Rough figures, taken from calculations and perturbed at random

According to approximate DFT-HSE06, the vacancy–Nb complex (v_O–Nb_Hf) in monoclinic hafnium(IV) oxide (P2_1/c) has a (+2/+1) charge transition level above the VBM of 3.25 eV.